Estimates for ideal, clean interfaces

Calculations on Co2FeAl(100) on CaHCl(001) with ML-estimated r2SCAN+rVV10 (remark: this method failed a lab check: work of separation) yield a W_sep of 0.6 J/m².
With ML-estimated r2SCAN+rVV10, we obtain for CuSe2(010) on KAlF4(102) (remark: this method failed a lab check: work of separation) a W_sep of 0.2 J/m².
Calculations on ZrTe3(001) on Cu2CdSnS4(001) with ML-estimated r2SCAN+rVV10 (remark: this method failed a lab check: work of separation) yield a W_sep of 0.4 J/m².
With ML-estimated r2SCAN+rVV10, we obtain for R-3m CuFeO2(01-12) on P-4m2 InGaAs2(100) [zincblende (110)] a W_sep of 0.6 J/m².